intermetallic Sc2Al8Fe5Ni2 (P-3) | ML-r2SCAN | width of the hyperbolic region: 0.000 eV
Ti2Ir5Ca (Pbam) | ML-r2SCAN | width of the hyperbolic region: 0.000 eV
NbZr3As2Te2 (P3m1) | ML-r2SCAN | width of the hyperbolic region: 0.000 eV
hafnium scandium copper carbide HfSc10CuC10 (P3m1) | ML-r2SCAN | width of the hyperbolic region: 0.001 eV
La6FeRh (R-3) | ML-r2SCAN | width of the hyperbolic region: 0.000 eV
scandium nickel gold carbide Sc2NiAuC (P4/mmm) | ML-r2SCAN | width of the hyperbolic region: 0.000 eV
ZrPt3Ga2 (Pmc21) | ML-r2SCAN | width of the hyperbolic region: 0.000 eV
Ba3SrCa3PrPd (P4/mmm) | ML-r2SCAN | width of the hyperbolic region: 0.000 eV